Learned estimates of DFT results for known or invented materials (not first-principles results)

- barium palladium gallium arsenide Ba₂Pd₆GaAs (R-3m): ML-DFT-r2SCAN lowest plasma frequency ωp 0.56 eV
- intermetallic YbAuAl₂ (Cmcm): ML-DFT-r2SCAN lowest plasma frequency ωp 3.30 eV
- Hf16FeNi3Ge3Pd (I422): ML-DFT-r2SCAN lowest plasma frequency ωp 1.58 eV
- nickel zinc selenide Ni₃Zn₂Se₂ (R-3m): ML-DFT-r2SCAN lowest plasma frequency ωp 2.56 eV
- titanium lutetium carbide Ti₃LuC₂ (Imma): ML-DFT-r2SCAN lowest plasma frequency ωp 2.29 eV
- intermetallic Mn₉Ga₇ (P4mm): ML-DFT-r2SCAN lowest plasma frequency ωp 1.79 eV
- intermetallic Au₂CoRh (P2₁/m): ML-DFT-r2SCAN lowest plasma frequency ωp 4.02 eV
- intermetallic YZrRu₂ (P4/mmm): ML-DFT-r2SCAN lowest plasma frequency ωp 5.77 eV
- Ga₃Si₂Ir₆Ru₉ (P4/mmm): ML-DFT-r2SCAN lowest plasma frequency ωp 3.34 eV
- gold platinum bismuth antimonide Au₄PtBi₂Sb (I4/mmm): ML-r²SCAN+rVV10 lowest plasma frequency ωp 6.67 eV
- intermetallic Al₃Zn₇Fe₄Pt₈ (I4/mmm): ML-DFT-r2SCAN lowest plasma frequency ωp 3.03 eV
- Cu5GaO4 (P1): ML-DFT-r2SCAN lowest plasma frequency ωp 0.40 eV
- zirconium cobalt antimonide ZrCoSb₂ (P-3m1): ML-DFT-r2SCAN lowest plasma frequency ωp 2.96 eV
- intermetallic La₅Y₅Th₂Pd₈ (P312): ML-DFT-r2SCAN lowest plasma frequency ωp 1.91 eV
- Ta3Sn4 (R-3m): ML-DFT-r2SCAN lowest plasma frequency ωp 2.17 eV
- titanium cobalt boride TiCoB₃ (Cmcm): ML-DFT-r2SCAN lowest plasma frequency ωp 2.16 eV